Note: every value here is a machine-learned estimate of the named method's result; none was calculated or measured. Some random noise has been added.

The estimated HSE06 result for the binding energy (positive if they attract) (between neutral defects) of Be_In-Cr_i in zinc-blende InP (F-43m) is 1.6 eV.
[estimated HSE06] The binding energy (drop in energy from two distant neutral defects to one neutral pair) for the ruthenium adatom as a nearest neighbour of the tungsten adatom in 1L-MoSe2 is 2.7 eV.
According to estimated HSE06, the binding energy (positive if they attract) (between neutral defects) for the (Br_F–Pt_i) defect complex in fluorite CaF2 equals 0.3 eV.
What does estimated HSE06 give for the binding energy E_b (positive means attraction) for neutral pair from neutral constituents of the complex formed by F substituting for Ge and Pd in an interstitial position (F_Ge–Pd_i) in zinc-blende Si0.5Ge0.5 (F-43m, ordered alloy)? about 2.7 eV.
The predicted relaxed separation work (lower of the values for leaving the impurity on the film or on the substrate) for the Bi(0001)/NiGe(011) interface after the addition of a sheet density of 4.2e14 nitrogen atoms per cm² (remark: this method has passed no lab check, and failed one on pairs that react), using estimated r²SCAN+rVV10, is about 1.2 J m⁻².
The estimated r2SCAN number for the segregation energy (dopant energy at the best interface site minus that inside the semiconductor) of an extra molybdenum atom between lattice sites at the Sc/Si(001) interface (remark: an idealized interface) is about -2.28 eV.
